Estimated by a model fitted to DFT

- Ti3InN(100) on top of LaOF(100): ML-r2SCAN+rVV10 (remark: this method failed a lab check: work of separation) ideal work of separation 1.3 J/m2
- LaGa2(10-11) on top of AgInSe2(110): ML-r2SCAN+rVV10 (remark: this method failed a lab check: work of separation) ideal work of separation 1.3 J/m2
- P6/mmm YSi2(11-20) on Pm-3m Ca3PN(100): ML-r2SCAN+rVV10 (remark: this method failed a lab check: work of separation) ideal work of separation 1.4 J/m2
- V3Si(100) on top of AuSn4(010): ML-r2SCAN+rVV10 ideal work of separation 2.4 J/m2
- Pm-3m MgAu(111) on Pm-3m LaPb3(111): ML-r2SCAN+rVV10 ideal work of separation 1.5 J/m2
- RuTe2(100) on top of Ga2Se3(010): ML-r2SCAN+rVV10 ideal work of separation 0.7 J/m2
- TmIn3(100) on top of MnS(100): ML-r2SCAN+rVV10 (remark: this method failed a lab check: work of separation) ideal work of separation 1 J/m2
- Cmcm NbB(010) on Pbam Ru5Si3(110): ML-r2SCAN+rVV10 ideal work of separation 5 J/m2
- R-3m CdCl2(0001) on P42/mnm ZnF2(110): ML-r2SCAN+rVV10 ideal work of separation 0.2 J/m2
- SrHfO3(001) (orthorhombic perovskite type) covered by TiN(001): ML-r2SCAN+rVV10 (remark: this method failed a lab check: a work of adhesion's change between two substrates) ideal work of separation 1.2 J/m2
- Be(10-10) on top of InBi(001): ML-r2SCAN+rVV10 ideal work of separation 0.8 J/m2
- Mo(110) on V-ended V3Si(111) (A15 structure): ML-r2SCAN+rVV10 (remark: this method has passed no lab check, and failed one on pairs that react) ideal work of separation 4.8 J/m2
- LaSe(100) on top of Zr2Si(001): ML-r2SCAN+rVV10 ideal work of separation 1.8 J/m2
- RuB2(110) (ruthenium diboride type) covered by V(110): ML-r2SCAN+rVV10 (remark: this method has passed no lab check, and failed one on pairs that react) ideal work of separation 5.4 J/m2
- NiSi2(111) on top of CuSe2(010): ML-r2SCAN+rVV10 ideal work of separation 1 J/m2
- K(110) on top of Li2Se(111): ML-r2SCAN+rVV10 (remark: this method failed a lab check: work of separation) ideal work of separation 0.3 J/m2
- Pnma MoGe2(101) on P63/mmc V2AlC(0001): ML-r2SCAN+rVV10 ideal work of separation 4.4 J/m2
- Bi2O3(−101) (bismite type) covered by Hf(0001): ML-r2SCAN+rVV10 (remark: this method failed a lab check: a work of adhesion's change between two substrates) ideal work of separation 3 J/m2
- P-6m2 WC(10-10) on P4/nmm BiOI(001): ML-r2SCAN+rVV10 (remark: this method failed a lab check: work of separation) ideal work of separation 0.3 J/m2
- Ni3Se2(11-20) on top of GaSb(110): ML-r2SCAN+rVV10 (remark: this method failed a lab check: work of separation) ideal work of separation 1.9 J/m2
- Ir(100) on top of CoAl(110): ML-r2SCAN+rVV10 ideal work of separation 5.5 J/m2
- Pt2Te3(0001) on top of ErAs(100): ML-r2SCAN+rVV10 ideal work of separation 0.6 J/m2
- AgAlS2(101) on top of CaWO4(001): ML-r2SCAN+rVV10 ideal work of separation 0.6 J/m2
- I41/amd Sn(110) on R-3m Y2C(0001): ML-r2SCAN+rVV10 ideal work of separation 2.4 J/m2